| compound | symmetry | case | functional | remark | result |
|---|---|---|---|---|---|
| orthorhombic Ta6GeBi | Pmma | - | ML-r²SCAN | - | predicted band gap 0.0 eV |
| (0 1 1) triclinic NaGa2CuPt2Se7 surface | P1 | - | ML-RPBE | - | adsorption energy of H by RPBE -0.1 eV |
| orthorhombic C17H18OS2 | Iba2 | - | ML-r²SCAN | without LO-TO splitting | highest zone-center phonon 3151 cm-1 |
| cubic In6SiWS8 | F-43m | - | ML-r²SCAN | - | hole mass 2.8 m_e |
| LuSi2Mn | Cmcm | (001) surface | ML-r²SCAN | - | work function 4.1 eV |
| hexagonal YMgAg | P-62m | one silver and one magnesium atom with their lattice sites swapped, charge: 0 | ML-r²SCAN | - | energy to exchange two nearby atoms 0.6 eV |
| tetragonal Ti2Al | I4/mcm | - | ML-r²SCAN | - | formation energy -0.2 eV/atom |
| LaScO3–CaZr0.75Ti0.25O3 heterointerface, (001) orientation, at the in-plane lattice constant of Ba0.5Sr0.5Zr0.75Sn0.25O3 | - | - | an ML model of a dielectric-dependent hybrid + SOC | this method failed a lab check | electron barrier from the first layer into the second -1.6 eV |
| orthorhombic Cs2Rb4Zr2O7 | Pccn | - | ML-r²SCAN | - | mean lattice thermal conductivity with one isotope of each element at 300 K by the Boltzmann equation in r2SCAN 0.6 W/(m K) |
| (1 0 0) triclinic Sc4Tl9Ag3Te3S9 surface | P1 | - | ML-r2SCAN+rVV10 | - | ionization potential 4.6 eV |
| orthorhombic Zn2BeO5 | Imm2 | absolute temperature 300 K | ML-r²SCAN | - | isotopically pure lattice thermal conductivity 7 W/(m K) |
| trigonal RbTlPtF6 | P312 | - | ML-HSEsol | - | predicted band gap 4.4 eV |
| HfNi2Al5 | I4/mmm | (301) surface | ML-r²SCAN | - | surface energy 1.8 J/m2 |
| (1 0 0) cubic Ti3TaRu4 surface | Im-3m | - | ML-r²SCAN | - | work function 3.4 eV |
| CaZn5 | P6/mmm | (10-11) surface | ML-r²SCAN | - | work function 4.1 eV |
| tetragonal LaMn2Ga2 | P4/nmm | - | ML-r²SCAN | - | predicted band gap 0.0 eV |
| Ru2B3 on 6H-SiC(000-1) | - | - | ML-r2SCAN with HSE06 band edges | this method failed a lab check | electron barrier 0.8 eV |
| HfS2 | P-3m1 | P on S's site, in the growth that favours it most | ML-r2SCAN+rVV10 with HSE06 band edges | further charges may be stable | formation energy with Fermi level in mid gap 1.6 eV |
| Ti2IrAu | P4/mmm | - | ML-r²SCAN | - | plasma frequency 4.7 eV |
| non-crystalline Ge–Si–Te–Se (9 at.% Ge, 31 at.% Si, 18 at.% Te and 42 at.% Se) | - | - | ML-r²SCAN | a learned potential made the glass | static dielectric constant 8 |
| a-Co–Mo–B (75 at.% Co, 12 at.% Mo and 13 at.% B) | - | - | ML-r²SCAN | a learned potential made the glass; the modulus is about 15% above a fully relaxed glass's | Young's modulus 172 GPa |
| Ba3Ag on top of Al2O3 | - | - | ML-r²SCAN | a learned potential made the glass; this method failed a lab check | effective work function 3.3 eV |
| rhombohedral Sc6MoO12 | R-3 | Sc diffusion via vacancies, ion charge: 3, path: the easiest | ML-r2SCAN on a learned potential's paths | - | migration barrier 2.2 eV |
| (1 1 -1) monoclinic Rh3PdGa3 surface | C2/m | - | ML-r²SCAN | - | work function 4.6 eV |